The (111) surface of AlTa6N8 (Fm-3m) was studied in ML-DFT (r2SCAN), where its direction-averaged surface stress (tensile positive) equals 0.48 N/m.

Within ML-DFT (r2SCAN), the (101) surface plane of LaPdGa intermetallic (Pnma, orthorhombic) is found to have a direction-averaged surface stress (tensile positive) of 1.22 N/m.

Within ML-DFT (r2SCAN), the (121) surface of Sc3Pt4Ge4 (Immm) is found to have a direction-averaged surface stress (tensile positive) of 1.81 N/m.

The (110) surface plane of Ni₂Au₃Ga intermetallic (Cmmm, orthorhombic) was studied in ML-DFT (r2SCAN), where its direction-averaged surface stress (tensile positive) equals 2.05 N/m.

Within ML-DFT (r2SCAN), the (101̄0) surface plane of HfTiPdPt intermetallic (P6̄, hexagonal) is found to have a direction-averaged surface stress (tensile positive) of 1.69 N/m.

The (10-10) surface of Ta6CoGa2 (P-62m) was studied in ML-DFT (r2SCAN), where its direction-averaged surface stress (tensile positive) equals 2.53 N/m.

The (102) surface of MnMoO4 (Pnma) was studied in ML-DFT (r2SCAN), where its direction-averaged surface stress (tensile positive) equals 0.52 N/m.

Within ML-DFT (r2SCAN), the (101̄4) surface plane of Sc₂TaZn₂N₅ (scandium tantalum zinc nitride) (R3̄m, rhombohedral) is found to have a direction-averaged surface stress (tensile positive) of 2.21 N/m.

The (010) surface plane of Ag₂SbS₃ (Immm, orthorhombic) was studied in ML-DFT (r2SCAN), where its direction-averaged surface stress (tensile positive) equals 0.75 N/m.

The (001) surface plane of Sr₂Pt₂Sn intermetallic (Immm, orthorhombic) was studied in ML-DFT (r2SCAN), where its direction-averaged surface stress (tensile positive) equals 1.34 N/m.

The (100) surface plane of CaBaAs₂O₇ (P1̄, triclinic) was studied in ML-DFT (r2SCAN), where its direction-averaged surface stress (tensile positive) equals 0.43 N/m.

Within ML-r2SCAN+rVV10, the (010) surface plane of Ag₂MgSnTe₄ (silver magnesium tin telluride) (Pmn2₁, orthorhombic) is found to have a direction-averaged surface stress (tensile positive) of 0.19 N/m.

The (111) surface plane of copper(II) tantalate (Pbcn, orthorhombic) was studied in ML-DFT (r2SCAN), where its direction-averaged surface stress (tensile positive) equals 0.07 N/m.

Within ML-r2SCAN+rVV10, the (100) surface plane of dithallium tritelluride (C2/c, monoclinic) is found to have a direction-averaged surface stress (tensile positive) of 0.24 N/m.

Within ML-DFT (r2SCAN), the (101̄0) surface plane of nickel germanide (P6/mmm, hexagonal) is found to have a direction-averaged surface stress (tensile positive) of 1.36 N/m.

The (100) surface plane of Ca₄Nb₃Zn intermetallic (P4/mmm, tetragonal) was studied in ML-DFT (r2SCAN), where its direction-averaged surface stress (tensile positive) equals 0.62 N/m.